These notes report only estimates from a machine-learned model of what the named methods would give, not calculations or measurements. Some random noise has been added.

We consider an interstitial copper atom at the interface that Ge (100) forms with Ag (remark: an idealized interface), for which the ML-DFT-r2SCAN minimum segregation energy (interface minus semiconductor interior, at the most favourable site) is about -1.5 eV.
Property: dopant segregation energy (positive if the dopant prefers the semiconductor interior to every interface site); system: a single tungsten interstitial at the junction of a-Al<sub>2</sub>Ti<sub>2</sub>O<sub>7</sub> and Si (100) (remark: an idealized interface; a learned potential made the glass); ML-DFT-r2SCAN value: about -0.20 eV.
System: an interface between BaSi<sub>6</sub> (relaxed from COD 8103027) and Si (100) containing interstitial zirconium (remark: an idealized interface); functional: ML-DFT-r2SCAN; minimum segregation energy (interface minus semiconductor interior, at the most favourable site): about -1.22 eV.
For the segregation energy for substitutional beryllium on the Si site located at the Si (100)/La (fcc) boundary (remark: an idealized interface), the ML-DFT-r2SCAN value is -1.97 eV.
Within ML-DFT-r2SCAN, the segregation energy (best interface site versus semiconductor bulk, negative values favour pile-up) for an extra palladium atom between lattice sites at the buried interface of Sb-covered Ge (100) (remark: an idealized interface) comes to -1.0 eV.
What does ML-DFT-r2SCAN give for the interface segregation energy of a single aluminum interstitial at the interface that Si (111) forms with Nb<sub>3</sub>Ga (remark: an idealized interface)? about -2.67 eV.
The predicted segregation energy (minimum dopant energy over interface sites minus its energy within the semiconductor) for an interstitial molybdenum atom at the junction of La<sub>5</sub>Si<sub>3</sub> and Si (100) (remark: an idealized interface), using ML-DFT-r2SCAN, is -1.5 eV.
Evaluating the minimum segregation energy (interface minus semiconductor interior, at the most favourable site) for an interstitial iron atom at the interface of a-Sc<sub>2</sub>O<sub>3</sub> on Si<sub>3</sub>Ge (001) (remark: an idealized interface; a learned potential made the glass) with ML-DFT-r2SCAN gives -0.6 eV.
The predicted segregation energy (best interface site versus semiconductor bulk, negative values favour pile-up) for Ta<sub>5</sub>B<sub>6</sub> on Si (110) with a substitutional selenium atom at the interface (remark: an idealized interface), using ML-DFT-r2SCAN, is -1.9 eV.
The short answer is that the ML-DFT-r2SCAN solute segregation energy (energy with the dopant at its preferred interface site less that with it in the semiconductor) for the Y/Si (110) interface with interstitial vanadium (remark: an idealized interface) is -3.0 eV.
Note that the ML-DFT-r2SCAN segregation energy (minimum dopant energy over interface sites minus its energy within the semiconductor) for beryllium on the Si sublattice placed at the V-on-Si (110) interface (remark: an idealized interface) is -2.03 eV.
The ML-DFT-r2SCAN interfacial segregation energy for the B_i defect where NiGe meets Ge (100) (remark: an idealized interface) is -2.5 eV.
The value we adopt for the ML-DFT-r2SCAN segregation energy (dopant energy at the best interface site minus that inside the semiconductor) of one tungsten atom in an interstitial position at the interface that Si (100) forms with a-Si<sub>0.9</sub>Ge<sub>0.1</sub>O<sub>2</sub> (remark: an idealized interface; a learned potential made the glass) is about -0.1 eV.
Property: segregation energy (dopant energy at the best interface site minus that inside the semiconductor); system: Cr<sub>3</sub>Si (A15) on Si (100) with the Au_i defect at the interface (remark: an idealized interface); ML-DFT-r2SCAN value: -1.9 eV.
Note that the ML-DFT-r2SCAN bulk-to-interface transfer energy (dopant energy at the best interface site minus that in the semiconductor) for an interface between ScSi (CrB type) and Si (111) containing the Co_i defect (remark: an idealized interface) is about -2.0 eV.
The ML-DFT-r2SCAN functional places the energy of segregation (dopant at the optimal interface site minus dopant in the semiconductor) for substitutional sulfur on the Si site at the buried interface of a-Sc<sub>0.9</sub>Al<sub>0.1</sub>O<sub>1.5</sub>-covered Si (100) (remark: an idealized interface; a learned potential made the glass) at -1.1 eV.
